Formula  Space group  Case  Theory  Remark  Result
In0.3125Ga0.6875As/Al0.125Ga0.875As0.1875Sb0.8125 on InP(001)  -  -  ML-HSE06 with spin–orbit coupling  this method failed a lab check  electron barrier from the first layer into the second 0.76 eV
trigonal Ta10Ge6Si  P-31m  -  ML-r2SCAN meta-GGA  -  estimated band gap 0.00 eV
melt-quenched amorphous Hf0.61Sc0.39O1.67N0.09  -  -  ML-r2SCAN meta-GGA  a learned potential made the glass  static dielectric constant 20.4
rhombohedral Ba2In3Ga3Pd6  R-3m  Pd–In antisite pair, charge: 0  ML-r2SCAN meta-GGA  -  energy to exchange two nearby atoms 0.99 eV
a-Tm0.9Sc0.1O0.91N0.39 gate dielectric on 4H-SiC  -  -  ML-r2SCAN with hybrid band edges  a learned potential made the glass; this method failed a lab check; 4f levels left out  electron barrier -0.24 eV
Pm-3m SrMg(111) on Pmc21 AlInN2(100) [wurtzite (11-20)], fit 3  -  -  ML-r2SCAN+rVV10 with HSE06 band edges  this method failed a lab check  electron barrier 0.78 eV
hexagonal Sc  P63/mmc  dilute Sb dopant  ML-r2SCAN meta-GGA  -  heat of solution from its element -2.09 eV
Sr0.5Pb0.5Zr0.75Sn0.25O3/Bi0.5La0.5ScO3 heterojunction, (001) orientation, at the in-plane lattice constant of PbSnO3  -  -  an ML model of a dielectric-dependent hybrid with spin–orbit coupling  this method failed a lab check  hole barrier from the first layer into the second 0.03 eV